ML estimates for materials that may not exist (not simulated directly):

| formula | theory | remark | hole barrier from the first layer into the second [eV] |
|---|---|---|---|
| Hg0.5625Zn0.3125Mg0.125Se/In0.4375Ga0.5625As0.9375Sb0.0625 on AlP(110) | ML-HSE06 + spin-orbit coupling | this method failed a lab check | -0.63 |
| junction between CdSe and Hg0.625Mg0.375Se0.5Te0.5, (110) orientation, at the in-plane lattice constant of Zn0.75Mg0.25Te | ML-HSE06 + spin-orbit coupling | this method failed a lab check | -0.58 |
| Zn0.1875Cd0.8125Se/Hg0.5625Zn0.4375S0.1875Se0.625Te0.1875 on InP(001) | ML-HSE06 + spin-orbit coupling | this method failed a lab check | -0.42 |
| junction between In0.4375Ga0.5625As0.3125Sb0.6875 and Al0.75Ga0.25As0.3125Sb0.6875, (110) orientation, at the in-plane lattice constant of GaSb | ML-HSE06 + spin-orbit coupling | this method failed a lab check | 0.32 |